Estimated by a model fitted to DFT

estimated r²SCAN+rVV10 predicts that Pd (111) deposited on LaScO3 (010) (remark: this method failed a lab check: a work of adhesion's change between two substrates) has an interface separation energy of 1.44 J m-2.